ML estimates for real and hypothetical materials:

[an ML model of the study of a defect (r2SCAN, against HSE06's band edges)] tetragonal Be₂SnSiAs₄ in I4̄, point defect Al_Si (remark: further charges may be stable): formation energy of the defect with the Fermi level at mid-gap, under growth conditions that favour it = -0.17 eV
[ML-r2SCAN+rVV10 with HSE06 band edges] monoclinic BiSb₇S₁₂ in C2/m, point defect Bi_Sb, Δμ at the growth limit of lowest defect ΔHf (remark: further charges may be stable): defect formation energy at mid-gap = -0.03 eV
[ML-r2SCAN with HSE06 band edges] trigonal K₃Lu(PO₄)₂ in P3̄, point defect V_P, Δμ at the growth limit of lowest defect ΔHf (remark: further charges may be stable): defect formation energy at mid-gap = 4.65 eV
[ML-r2SCAN+rVV10 with HSE06 band edges] monoclinic CsAsSe₂ in P2₁/c, point defect Cs_As, Δμ at the growth limit of lowest defect ΔHf (remark: further charges may be stable): defect formation energy at mid-gap = 1.54 eV
[an ML model of the study of a defect (r2SCAN+rVV10, against HSE06's band edges, with one trapped carrier's self-interaction removed)] monoclinic Bi₂Se₃ in P2₁/c, point defect Sn_Bi (remark: further charges may be stable): formation energy of the defect with the Fermi level at mid-gap, under growth conditions that favour it = 0.47 eV
[ML-r2SCAN+rVV10 with HSE06 band edges] monoclinic Sn₂Po₃O₈ in C2/m, point defect Snᵢ, Δμ at the growth limit of lowest defect ΔHf (remark: further charges may be stable): defect formation energy at mid-gap = 2.86 eV
[an ML model of the study of a defect (r2SCAN+rVV10, against HSE06's band edges)] orthorhombic MgAl₂GeAs₄ in Pmn2₁, point defect Brᵢ (remark: further charges may be stable): formation energy of the defect with the Fermi level at mid-gap, under growth conditions that favour it = 3.44 eV
[ML-r2SCAN with HSE06 band edges] hexagonal Ba₃Ge₄ in P6₃/m, point defect V_Ba, Δμ at the growth limit of lowest defect ΔHf (remark: further charges may be stable): defect formation energy at mid-gap = 1.72 eV